amorphous antimony-selenium (37 at.% Sb and 63 at.% Se)
functional: ML-r2SCAN+D3
remark: a learned potential made the glass
ΔE$_{form}$: -0.17 eV per atom

amorphous Si-Sc-Ta-O (cation ratio Si:Sc:Ta = 65:18:17)
functional: ML-r2SCAN
remark: a learned potential made the glass
ΔE$_{form}$: -3.03 eV per atom

amorphous Si$_{21.2}$La$_{18.8}$O$_{39}$N$_{21}$
functional: ML-r2SCAN
remark: a learned potential made the glass
ΔE$_{form}$: -2.64 eV per atom

amorphous La$_{25.1}$Si$_{16}$O$_{37.1}$N$_{21.8}$
functional: ML-r2SCAN
remark: a learned potential made the glass
ΔE$_{form}$: -2.65 eV per atom

amorphous As25Ge10Cr22Se43
functional: ML-r2SCAN+D3
remark: a learned potential made the glass
ΔE$_{form}$: -0.39 eV per atom

amorphous Si$_{34.9}$Sc$_{1.1}$O$_{49.3}$N$_{14.7}$
functional: ML-r2SCAN
remark: a learned potential made the glass
ΔE$_{form}$: -2.41 eV per atom

amorphous germanium-arsenic-selenium (17 at.% Ge, 26 at.% As and 57 at.% Se)
functional: ML-r2SCAN+D3
remark: a learned potential made the glass
ΔE$_{form}$: -0.08 eV per atom

amorphous Si38Al32Y30 oxide
functional: ML-r2SCAN
remark: a learned potential made the glass
ΔE$_{form}$: -3.26 eV per atom

amorphous tantalum-tellurium-selenium (5 at.% Ta, 38 at.% Te and 57 at.% Se)
functional: ML-r2SCAN+D3
remark: a learned potential made the glass
ΔE$_{form}$: -0.01 eV per atom

amorphous gallium-arsenic-tellurium-selenium (7 at.% Ga, 12 at.% As, 66 at.% Te and 15 at.% Se)
functional: ML-r2SCAN+D3
remark: a learned potential made the glass
ΔE$_{form}$: 0.01 eV per atom

amorphous Mg45Al36Ta19 oxide
functional: ML-r2SCAN
remark: a learned potential made the glass
ΔE$_{form}$: -2.99 eV per atom

amorphous Al$_{29.6}$La$_{11.5}$O$_{53.6}$N$_{5.3}$
functional: ML-r2SCAN
remark: a learned potential made the glass
ΔE$_{form}$: -3.10 eV per atom

amorphous Si-Al-Sr-O (cation ratio Si:Al:Sr = 61:26:13)
functional: ML-r2SCAN
remark: a learned potential made the glass
ΔE$_{form}$: -3.05 eV per atom

amorphous silicon-arsenic-selenium (10 at.% Si, 56 at.% As and 34 at.% Se)
functional: ML-r2SCAN+D3
remark: a learned potential made the glass
ΔE$_{form}$: -0.04 eV per atom

amorphous Si$_{26.3}$Sc$_{10.2}$La$_{1.1}$O$_{48}$N$_{14.4}$
functional: ML-r2SCAN
remark: a learned potential made the glass
ΔE$_{form}$: -2.65 eV per atom

amorphous gallium-silicon-selenium (40 at.% Ga, 17 at.% Si and 43 at.% Se)
functional: ML-r2SCAN+D3
remark: a learned potential made the glass
ΔE$_{form}$: -0.41 eV per atom

amorphous gallium-germanium-selenium-sulfur (6 at.% Ga, 39 at.% Ge, 20 at.% Se and 35 at.% S)
functional: ML-r2SCAN+D3
remark: a learned potential made the glass
ΔE$_{form}$: -0.25 eV per atom

amorphous As93Sc7 oxynitride with 33% N
functional: ML-r2SCAN
remark: a learned potential made the glass
ΔE$_{form}$: -1.37 eV per atom

amorphous silver-arsenic-tellurium-sulfur (12 at.% Ag, 8 at.% As, 11 at.% Te and 69 at.% S)
functional: ML-r2SCAN+D3
remark: a learned potential made the glass
ΔE$_{form}$: -0.03 eV per atom

amorphous scandium-germanium-arsenic-tellurium (3 at.% Sc, 4 at.% Ge, 6 at.% As and 87 at.% Te)
functional: ML-r2SCAN+D3
remark: a learned potential made the glass
ΔE$_{form}$: 0.08 eV per atom

amorphous Si$_{30.1}$Sc$_{7.5}$O$_{44.3}$N$_{18.1}$
functional: ML-r2SCAN
remark: a learned potential made the glass
ΔE$_{form}$: -2.44 eV per atom

amorphous Y52Si43La5 oxide
functional: ML-r2SCAN
remark: a learned potential made the glass
ΔE$_{form}$: -3.45 eV per atom

amorphous Al-Si-Sc-O (cation ratio Al:Si:Sc = 56:32:12)
functional: ML-r2SCAN
remark: a learned potential made the glass
ΔE$_{form}$: -3.12 eV per atom

amorphous Si36Ta33La31 oxynitride with 40% N
functional: ML-r2SCAN
remark: a learned potential made the glass
ΔE$_{form}$: -2.40 eV per atom